Calculated results with some random noise added

We ran approximate DFT-HSE06 on a P substitutional on Si adjacent to a vanadium substitutional on Si in 4H-SiC and found that its (+2/+1) double donor level above the valence band is 0.23 eV.
We ran approximate HSE06 on one Sr atom in place of a host Hf atom in the first coordination shell of one Ti atom in place of a host Hf atom in polar orthorhombic HfO2 and found that its transition level above valence band (-3/-4) is 5.87 eV.